Properties predicted by machine learning for real and hypothetical materials (not simulated directly).

We ran ML-r2SCAN+U on Mg6NiO12Ru2 (space group C2/m) (300 K) and found that its cutoff frequency for 90% of the phonon heat transport is 194 1/cm.
When Na2Pb3S4 (space group C2/c) (300 K) is calculated with ML-r2SCAN+rVV10, the cutoff frequency for 90% of the phonon heat transport is 114 1/cm.
When AuCaF5 (space group P-1) (300 K) is calculated with ML-DFT-r2SCAN, the cutoff frequency for 90% of the phonon heat transport is 257 1/cm.
We ran ML-DFT-r2SCAN on In2N4Sr3 (space group C2/c) (300 K) and found that its cutoff frequency for 90% of the phonon heat transport is 152 1/cm.
We ran ML-r2SCAN+U+rVV10 on MgI2 (magnesium diiodide) (space group R-3m) (300 K) and found that its cutoff frequency for 90% of the phonon heat transport is 84 1/cm.
We ran ML-r2SCAN+U on K2BaU3O11 (space group R-3c) (at 300 K) and found that its cutoff frequency for 90% of the phonon heat transport is 375 1/cm.
When I2Mn4O12Sr4Ti (space group P2/c) (300 K) is calculated with ML-r2SCAN+U+rVV10, the cutoff frequency for 90% of the phonon heat transport is 312 1/cm.
When F6Mn2Sn (space group P42/mnm) (300 K) is calculated with ML-r2SCAN+U, the cutoff frequency for 90% of the phonon heat transport is 200 1/cm.
We ran ML-DFT-r2SCAN on Ac3Ag3O15Sc4Sr3 (space group Pbca) (300 K) and found that its cutoff frequency for 90% of the phonon heat transport is 305 1/cm.
We ran ML-r2SCAN+rVV10 on OSb2Te2 (space group R-3m) (300 K) and found that its cutoff frequency for 90% of the phonon heat transport is 125 1/cm.
We ran ML-r2SCAN+U on CdAl2F8 (space group I-42m) (at 300 K) and found that its cutoff frequency for 90% of the phonon heat transport is 349 1/cm.
When Al12GeO20 (space group I23) (300 K) is calculated with ML-DFT-r2SCAN, the cutoff frequency for 90% of the phonon heat transport is 226 1/cm.